Surrogate-model predictions for possibly hypothetical materials:

Calculations on AlO2H(100) (Pnma) on BaSnO3(100) (Pm-3m), lattice match 2 with ML-r2SCAN+rVV10 (remark: this method failed a lab check) yield an ideal work of separation (W_sep) of 1.0 J m⁻².

Calculations on Cu2MgSiSe4(110) (Pmn21) on BaSi2O5(100) (Pnma) with ML-r2SCAN+rVV10 (remark: this method failed a lab check) yield an ideal work of separation (W_sep) of 0.3 J m⁻².